Estimates, from a fitted model

For each compound: ML-estimated formation enthalpy [eV/atom]; ML-estimated polycrystalline bulk modulus [GPa]; ML-estimated Debye temperature [K]; ML-estimated polycrystalline shear modulus [GPa]
SrRh2O4 is -1.67, 170, 420, 70
MnSn3 is -0.06, 57, 230, 29.6
V2CoB10 is -0.40, 240, 1000, 207
Al2H2PCl is -0.67, 24, 350, 17.9
rhombohedral EuAsN2 (space group R-3m) is -0.73, 110, 360, 60
rhombohedral LiGeI3 (space group R3m) is -0.72, 16, 140, 7.3
CrGe0.09Si0.91Te3 is -0.31, 36, 220, 19.4
hexagonal Si3Pt (space group P6_3cm) is -0.17, 140, 340, 51
BrClSn is -1.00, 23, 150, 9.6
Sr5Fe3 is 0.15, 20, 150, 7.8
WCl4 (tungsten tetrachloride) is -0.94, 19, 160, 10.5
HoSbO4 is -2.70, 170, 420, 71
K3Ho2Dy3O9 is -3.30, 100, 360, 53
Zr0.98Mn0.02N0.56 is -1.49, 180, 430, 93
Hf0.7Zr0.3C0.56 is -0.88, 170, 360, 90
K2Cr3BSO9 is -2.23, 71, 440, 36.2